Estimated by a model fitted to DFT

Formula, System, Theory, Binding energy for Fe_Hf(-2) + Co_i(-1) → Fe_Hf–Co_i(-3) [eV]
monoclinic HfO2, Fe on Hf's site next to interstitial Co, surrogate HSE06, 0.4